Machine-learning estimates, not calculations

α-quartz SiO2, N in place of one O atom paired with a Zn atom occupying a Si site
functional: ML-predicted HSE06
binding energy (positive if they attract) (N_O(+1) + Zn_Si(+1) → N_O–Zn_Si(+2)): 3.87 eV

diamond cubic Si, complex of Pd at a Si site and a S_Si substitution
functional: ML-predicted HSE06
binding energy (positive if they attract) (Fermi level at the conduction band's bottom): 1.48 eV

tetragonal SrTiO3, N in interstitial configuration carrying total charge -3
functional: ML-estimated HSE06
migration enthalpy: 1.55 eV

alpha-GaN, fluorine replacing a nitrogen atom paired with molybdenum in place of one gallium atom
functional: ML-predicted HSE06
binding energy (positive if they attract) (F_N(+2) + Mo_Ga(0) → F_N–Mo_Ga(+2)): 0.48 eV

monoclinic HfO2, Si occupying one O site immediately neighbouring F at a site normally held by O
functional: estimated HSE06
remark: shallow levels aren't counted
0/-1 thermodynamic level below the CBM: 2.54 eV

w-aluminum nitride, defect pair of vanadium at an interstitial site and a zinc dopant on an aluminum site
functional: surrogate hybrid DFT (HSE06)
remark: shallow levels aren't counted
(0/−) thermodynamic transition level above the valence band edge: 4.81 eV

4H-SiC (P63mc), Te substituting for C next to one Ge atom in place of a host Si atom
functional: ML-predicted HSE06
pair binding energy (Ge_Si(0) + Te_C(+2) → Ge_Si–Te_C(+2)): -0.08 eV

rutile SnO2 (P42/mnm), Cu atom occupying a Sn site paired with a vacant Sn site
functional: surrogate HSE06
remark: shallow levels aren't counted
transition level above valence band (-1/-2): 1.94 eV

quartz-type GeO2, In in place of one Ge atom next to Mo replacing a Ge atom
functional: ML-HSE06
binding energy (positive if they attract) (In_Ge(0) + Mo_Ge(+2) → In_Ge–Mo_Ge(+2)): 0.58 eV

rhombohedral perovskite LaAlO3, first-neighbour pair formed by an extra Be atom between lattice sites and one F atom in an interstitial position
functional: estimated HSE06
remark: shallow levels aren't counted
ε(+3/+2) − E_V: 0.13 eV

bixbyite In2O3, single N atom replacing O with the Ni interstitial as its nearest neighbour
functional: surrogate HSE06
binding energy, neutral complex from neutral partners: 1.54 eV

zinc-blende BAs, Zn occupying one B site immediately neighbouring Zn occupying one B site
functional: ML-predicted HSE06
neutral-state association energy: 0.79 eV

ZrO2 (P42/nmc), Sc migration by the vacancy mechanism, tetragonal, on Zr's site, paired with a vacancy of Zr, charge -5
functional: ML-predicted r2SCAN
migration barrier: 2.98 eV

2H-WSe2 (P63/mmc), 1NN complex of the Se vacancy with Hf at a site normally held by W
functional: estimated HSE06
remark: shallow levels aren't counted
-1/-2 level, VBM-referenced: 0.68 eV

h-BN (P63/mmc), Lu on the B site next to substitutional Lu on the B sublattice
functional: ML-predicted HSE06
remark: shallow levels aren't counted
thermodynamic +2/+1 level above the valence band: 0.53 eV

MgO (Fm-3m), Ti-on-Mg substitution as a nearest neighbour of one S atom in place of a host O atom
functional: ML-HSE06
remark: shallow levels aren't counted
+2/+1 level relative to the VBM: 3.13 eV

ceria (CeO2), Al at a Ce site paired with a Mn_i interstitial
functional: ML-HSE06
complex binding energy, Al_Ce(-1) + Mn_i(0) → Al_Ce–Mn_i(-1): 1.23 eV

TiO2 (I41/amd), Cr on interstitial sites in the +6 charge state, anatase
functional: ML-r2SCAN
migration barrier: 1.86 eV

InGaAs2 (P-4m2), interstitial Si diffusion, ordered zinc-blende, charge 0
functional: ML-estimated r2SCAN
migration enthalpy: 0.66 eV

Hf0.5Zr0.5O2 in hafnia's polar orthorhombic form, with Hf and Zr in alternate (001) planes, diffusing N interstitials, q = +1
functional: ML-predicted r2SCAN
migration energy: 1.18 eV

hafnon, HfSiO4, Mo_Si-Y_Si pair
functional: ML-predicted HSE06
binding energy, neutral complex from neutral partners: 3.12 eV

InGaZnO4 (P2/m), complex of a Sn_Ga substitution and Sr replacing an In atom, an ordered alloy
functional: ML-estimated HSE06
binding energy (positive if they attract) (Sn_Ga(+1) + Sr_In(-1) → Sn_Ga–Sr_In(0)): 0.3 eV

zinc-blende InP, Sb_In-Na_i pair
functional: ML-estimated HSE06
remark: shallow levels aren't counted
transition level above valence band (+3/+2): 0.42 eV

α-Al2O3, nearest-neighbor pair of K replacing an Al atom and substitutional Ag on the Al sublattice
functional: ML-predicted HSE06
neutral complex dissociation energy: 1.47 eV